Estimated by a model fitted to DFT

P3221 SiO2(10-10) on R-3 MgPSe3(0001); ML-r²SCAN+rVV10; separation work: 0.8 J m-2
FeSi$_{2}$(110) [Cmce] covered by Ta(100) [Im$\bar{3}$m]; ML-r²SCAN+rVV10 (remark: this method failed a lab check: work of separation); separation work: 4.48 J m-2
Pm-3m Fe4N(110) on Fm-3m TiN(100); ML-r²SCAN+rVV10; separation work: 3.1 J m-2
NiSi(001) [Pnma] covered by Gd$_{2}$BiO$_{2}$(001) [I4/mmm]; ML-r²SCAN+rVV10; separation work: 2.52 J m-2
Pnma NiGe(011) on P4/nmm LaCuOS(001); ML-r²SCAN+rVV10 (remark: this method failed a lab check: work of separation); separation work: 1.55 J m-2
NbIr(101) [P4/mmm] covered by PaAs$_{2}$(001) [P4/nmm]; ML-r²SCAN+rVV10; separation work: 2.91 J m-2
LaScO$_{3}$(001) [Pnma] covered by PrMg(110) [Pm$\bar{3}$m]; ML-r²SCAN+rVV10 (remark: this method failed a lab check: work of separation); separation work: 1.78 J m-2
Hf$_{3}$Al$_{3}$C$_{5}$(0001) [P6$_{3}$/mmc] covered by Cr$_{3}$C$_{2}$(001) [Pnma]; ML-r²SCAN+rVV10; separation work: 3.46 J m-2